These calculated values have been blurred a little, so none is exact.

The partitioning energy (bulk Si0.75Ge0.25 minus bulk Si) that approximate r²SCAN assigns to a substitutional Sn impurity (Ge or Si site) at the Si0.75Ge0.25-on-Si(001) interface (1.69×10¹⁴ atoms/cm²) (remark: the alloy is an ordered stand-in) is about 0.01 eV.
For the partitioning energy (bulk Ge minus bulk Si) for Zn substituting for Ge or Si at the Ge/Si(110) heterointerface (1.59×10¹⁴ atoms/cm²), the approximate HSE value is -0.86 eV.
The approximate HSE functional places the E(solute in Ge) − E(solute in Si0.25Ge0.75) for substitutional Mg on Ge or Si sites at the Ge/Si0.25Ge0.75(001) interface (1.59×10¹⁴ atoms/cm²) (remark: the alloy is an ordered stand-in) at about -0.18 eV.
In the approximate HSE description of interfacial As-site Se in the Al0.5Ga0.5As/GaAs(001) heterostructure (1.56×10¹⁴ atoms/cm²), the impurity energy difference (Al0.5Ga0.5As bulk minus GaAs bulk) is about -0.1 eV.
